# Neural-network predictions for materials that may not exist (not first-principles results)

non-crystalline Si₀.₅₄Zr₀.₂₅Al₀.₂₁O₀.₇₅₈N₀.₇₅₈; ML-r²SCAN with HSE06's shift (remark: a learned potential made the glass; this method failed a lab check); predicted Tauc gap 3.74 eV
non-crystalline Al₀.₅₈Mg₀.₄₂O₁.₀₅₄N₀.₁₅₇; ML-r²SCAN with HSE06's shift (remark: a learned potential made the glass; this method failed a lab check); predicted Tauc gap 4.34 eV
non-crystalline (SnO₂)₀.₆₉(BaO)₀.₃₁; ML-r²SCAN with HSE06's shift (remark: a learned potential made the glass; this method failed a lab check); predicted Tauc gap 2.83 eV
non-crystalline Bi₂As₄₃Se₄₆S₉; ML-r²SCAN with HSE06's shift (remark: a learned potential made the glass; this method failed a lab check); predicted Tauc gap 1.52 eV